- silicon-arsenic-selenium glass (28 at.% Si, 12 at.% As and 60 at.% Se): ML-DFT-r2SCAN (remark: a learned potential made the glass) static relative permittivity 6.6
- Ga/Mg-doped In₂O₃ glass (13 cation % Ga and 11 cation % Mg): ML-DFT-r2SCAN (remark: a learned potential made the glass) static relative permittivity 15
- La-Zr-Ti-O glass (cation ratio La:Zr:Ti = 66:20:14): ML-DFT-r2SCAN (remark: a learned potential made the glass) static relative permittivity 25
- aluminum-tantalum-carbon-hydrogen glass (53 at.% Al, 10 at.% Ta, 27 at.% C and 10 at.% H, 2.580 g/cc): ML-DFT-r2SCAN (remark: a learned potential made the glass) static relative permittivity 15
- arsenic-antimony-tellurium glass (52 at.% As, 23 at.% Sb and 25 at.% Te): ML-DFT-r2SCAN (remark: a learned potential made the glass) static relative permittivity 31
- Si-P-B-O glass (cation ratio Si:P:B = 73:21:6): ML-DFT-r2SCAN (remark: a learned potential made the glass) static relative permittivity 4.0
- amorphous La69Mo31 oxide: ML-DFT-r2SCAN (remark: a learned potential made the glass) static relative permittivity 21
- In-Si-O glass (cation ratio In:Si = 51:49): ML-DFT-r2SCAN (remark: a learned potential made the glass) static relative permittivity 9
- amorphous Zr82Al18 oxynitride with 20% N: ML-DFT-r2SCAN (remark: a learned potential made the glass) static relative permittivity 24
- Ga₂₉.₃Al₁₅.₁O₃₃.₃N₂₂.₂ glass: ML-DFT-r2SCAN (remark: a learned potential made the glass) static relative permittivity 11
- Mg-Al-O glass (cation ratio Mg:Al = 65:35): ML-DFT-r2SCAN (remark: a learned potential made the glass) static relative permittivity 9
- amorphous La68Si32 oxynitride with 19% N: ML-DFT-r2SCAN (remark: a learned potential made the glass) static relative permittivity 21
- amorphous Al62Ti38 oxynitride with 5% N: ML-DFT-r2SCAN (remark: a learned potential made the glass) static relative permittivity 15
- amorphous Nb oxynitride with 32% N: ML-DFT-r2SCAN (remark: a learned potential made the glass) static relative permittivity 31
- Ge-Nb-O glass (cation ratio Ge:Nb = 59:41): ML-DFT-r2SCAN (remark: a learned potential made the glass) static relative permittivity 10
- Sc/Zr-doped ZnO glass (12 cation % Sc and 7 cation % Zr): ML-DFT-r2SCAN (remark: a learned potential made the glass) static relative permittivity 15